Surrogate-model predictions

When Al on Sn's site next to Y on Sn's site in alpha-SnO in P4/nmm is calculated with ML-predicted HSE06 hybrid DFT (remark: shallow levels aren't counted), the transition level above valence band (+1/0) is 0.08 eV.
When the B-Li pair (B_{Si}–Li_{Si}) in α-quartz SiO2 is calculated with ML-HSE06 hybrid DFT (remark: shallow levels aren't counted), the transition level above valence band (0/-1) is 2.4 eV.
When the Nb-Si pair (Nb_{Ga}–Si_{Ga}) in wurtzite GaN in P63mc, #186 is calculated with estimated HSE06 hybrid DFT (remark: shallow levels aren't counted), the transition level above valence band (+3/+2) is 1.62 eV.
When Li on Al's site next to Mn on Al's site in wurtzite AlN in P63mc is calculated with ML-predicted HSE06 hybrid DFT (remark: shallow levels aren't counted), the transition level above valence band (+2/+1) is 0.15 eV.
When the K-P pair (K_{Si}–P_{O}) in Hf1 O4 Si1 in I41/amd, #141 is calculated with ML-estimated HSE06 hybrid DFT (remark: shallow levels aren't counted), the transition level above valence band (+2/+1) is 2.4 eV.
We ran ML-HSE06 hybrid DFT on the Nb-W pair (Nb_{Zr}–W_{Zr}) in monoclinic ZrO2 (remark: shallow levels aren't counted) and found that its transition level above valence band (+3/+2) is 2.85 eV.
We ran estimated HSE06 hybrid DFT on the Ta-K pair (Ta_{Hf}–K_{i}) in m-HfO2 (remark: shallow levels aren't counted) and found that its transition level above valence band (0/-1) is 5.65 eV.
We ran ML-estimated HSE06 hybrid DFT on the Se-C pair (Se_{Si}–C_{i}) in 4H-SiC (remark: shallow levels aren't counted) and found that its transition level above valence band (+3/+2) is 0.03 eV.
We ran estimated HSE06 hybrid DFT on Cl on O's site next to Li on Ga's site in β-Ga2O3 in C2/m (remark: shallow levels aren't counted) and found that its transition level above valence band (+2/+1) is 0.63 eV.
When the P-Se pair (P_{Si}–Se_{N}) in beta-Si3N4 in P63/m, #176 is calculated with estimated HSE06 hybrid DFT (remark: shallow levels aren't counted), the transition level above valence band (-2/-4) is 5.59 eV.
When the Fe-Mo pair (Fe_{Ti}–Mo_{Ti}) in antiferrodistortive SrTiO3 is calculated with surrogate HSE06 hybrid DFT (remark: shallow levels aren't counted), the transition level above valence band (-1/-2) is 3.22 eV.
When the C-Mn pair (C_{O}–Mn_{Al}) in sapphire (Al2O3) is calculated with surrogate HSE06 hybrid DFT (remark: shallow levels aren't counted), the transition level above valence band (+3/+2) is 1.99 eV.
When the Li-Co pair (Li_{Zn}–Co_{i}) in zincite (ZnO) is calculated with surrogate HSE06 hybrid DFT (remark: shallow levels aren't counted), the transition level above valence band (+2/+1) is 0.97 eV.
When the Ga-Cu pair (Ga_{Y}–Cu_{i}) in C-type Y2O3 is calculated with estimated HSE06 hybrid DFT (remark: shallow levels aren't counted), the transition level above valence band (-1/-2) is 5.41 eV.
When the Be-O pair (Be_{i}–O_{i}) in 2H-MoS2 is calculated with ML-HSE06 hybrid DFT (remark: shallow levels aren't counted), the transition level above valence band (+1/0) is 1.1 eV.
We ran ML-HSE06 hybrid DFT on the Ge-O pair (Ge_{Si}–O_{Si}) in Si-I (remark: shallow levels aren't counted) and found that its transition level above valence band (+1/0) is 0.49 eV.
When the C-N pair (C_{Zr}–N_{i}) in Hf1 O4 Zr1 in Pc, #7 (atomically ordered alloy) is calculated with ML-HSE06 hybrid DFT (remark: shallow levels aren't counted), the transition level above valence band (+3/+2) is 1.92 eV.
When Na on Ge's site next to a vacancy of Ge in alpha-quartz GeO2 in P3121 is calculated with estimated HSE06 hybrid DFT (remark: shallow levels aren't counted), the transition level above valence band (-2/-3) is 3.63 eV.
We ran ML-HSE06 hybrid DFT on the P-Sr pair (P_{La}–Sr_{La}) in rhombohedral LaAlO3 (remark: shallow levels aren't counted) and found that its transition level above valence band (+2/+1) is 0.29 eV.
When the Ba-Se pair (Ba_{Ga}–Se_{As}) in zinc blende GaAs is calculated with surrogate HSE06 hybrid DFT (remark: shallow levels aren't counted), the transition level above valence band (+1/0) is 0.07 eV.
We ran ML-estimated HSE06 hybrid DFT on the Be-N pair (Be_{In}–N_{O}) in bixbyite In2O3 in Ia-3, #206 (remark: shallow levels aren't counted) and found that its transition level above valence band (+3/+2) is 1.22 eV.
When the N-vacancy pair (N_{P}–V_{P}) in ZB InP is calculated with ML-estimated HSE06 hybrid DFT (remark: shallow levels aren't counted), the transition level above valence band (+1/-1) is 1.07 eV.
When the K-Mn pair (K_{Ga}–Mn_{Zn}) in Ga1 In1 O4 Zn1 in P2/m, #10 (atomically ordered alloy) is calculated with ML-HSE06 hybrid DFT (remark: shallow levels aren't counted), the transition level above valence band (-1/-2) is 2.11 eV.
We ran estimated HSE06 hybrid DFT on the Nb-Nb pair (Nb_{Ca}–Nb_{Ca}) in fluorite CaF2 (remark: shallow levels aren't counted) and found that its transition level above valence band (+2/+1) is 6.71 eV.